Values estimated by a neural network for real and hypothetical materials (not first-principles results)

We ran ML-r²SCAN+rVV10 on Pm-3m BaMoO3(100) on Pm-3m PrCd(110) (remark: this method failed a lab check) and found that its ideal work of separation (W_sep) is 2.1 J m-2.

When a cubic Ba3SnO(100)/hexagonal MoTe2(0001) junction is calculated with ML-r²SCAN+rVV10 (remark: this method failed a lab check), the ideal work of separation (W_sep) is 0.8 J m-2.

We ran ML-r²SCAN+rVV10 on an orthorhombic In4Se3(010)/chalcopyrite CuAlTe2(001) junction (remark: this method failed a lab check) and found that its ideal work of separation (W_sep) is 0.3 J m-2.

When P63mc AlN(10-10) on I-42d CuInS2(101), fit 3 is calculated with ML-r²SCAN+rVV10 (remark: this method failed a lab check), the ideal work of separation (W_sep) is 1.2 J m-2.